Estimates for ideal, clean interfaces

Q: What does surrogate r2SCAN+rVV10 give for a SrTl(110)/Sr3As4(010) junction (remark: this method failed a lab check: work of separation)?
A: The work of separation is 0.99 J/m^2.

Q: What does surrogate r2SCAN+rVV10 give for R-3 MgPdF6(01-12) on Pmc21 AlInN2(010) [wurtzite (10-10)]?
A: The work of separation is 1.35 J/m^2.

Task: estimate the surrogate r2SCAN+rVV10 result for a NdB3O6(10-1)/LaSF(101) junction.
Answer: work of separation 0.65 J/m^2

Task: estimate the surrogate r2SCAN+rVV10 result for a FeNi(101)/RbLaS2(10-14) junction (remark: this method failed a lab check: work of separation).
Answer: work of separation 1.17 J/m^2

Q: What does surrogate r2SCAN+rVV10 give for a TlErS2(0001)/trigonal La2O3(0001) junction?
A: The work of separation is 0.28 J/m^2.

Task: estimate the surrogate r2SCAN+rVV10 result for a CaTi2O4(010)/1T'-MoTe2(001) junction.
Answer: work of separation 0.92 J/m^2

Q: What does surrogate r2SCAN+rVV10 give for a Dy(0001)/IrGe4(10-11) junction?
A: The work of separation is 3.08 J/m^2.

Task: estimate the surrogate r2SCAN+rVV10 result for a Pd(100)/RbErS2(10-11) junction (remark: this method failed a lab check: work of separation).
Answer: work of separation 1.32 J/m^2